ML estimates for possibly hypothetical materials (not first-principles results).

amorphous Co40Hf36Al24 oxide was studied in ML-r2SCAN with HSE06's shift (remark: a learned potential made the glass; this method failed a lab check), where its estimated Tauc bandgap E<sub>g</sub> equals 4.32 eV.

amorphous La<sub>0.66</sub>Y<sub>0.17</sub>Ta<sub>0.17</sub>O<sub>1.67</sub> was studied in ML-DFT (r2SCAN) (remark: a learned potential made the glass), where its per-atom formation energy equals -3.39 eV atom⁻¹.